At the ML-r²SCAN level, the BeTe (110)–TaPd₂ interface shows an interface energy of 0.91 J/m². At the ML-r²SCAN level, Al on InGaAs2(001) shows an interface energy of 0.58 J/m². At the ML-r²SCAN level, the InP (110)–TiSi interface shows an interface energy of 0.72 J/m². At the ML-r²SCAN level, the InGaAs₂ (001)–Mo₂N interface shows an interface energy of 1.06 J/m². According to ML-r²SCAN, the AlGaAs₂ (001)–NbB interface has an interface energy of 1.64 J/m². At the ML-r²SCAN level, the diamond (111)–V₂AlC interface shows an interface energy of 2.08 J/m². According to ML-r²SCAN, the O-terminated diamond (110)–Hf₅Si₃ interface has an interface energy of -3.43 J/m². According to ML-r²SCAN, the SiGe (110)–Mo₅Si₃ interface has an interface energy of 1.49 J/m².